According to ML-DFT (r2SCAN), amorphous Pt65Si29Ti6 oxide (remark: a learned potential made the glass) has a formation energy of -2.1 eV/atom.
According to ML-DFT (r2SCAN), amorphous Si0.35Ta0.28Y0.23Sr0.14O1.89 (remark: a learned potential made the glass) has an estimated gap with tail states of 4.1 eV.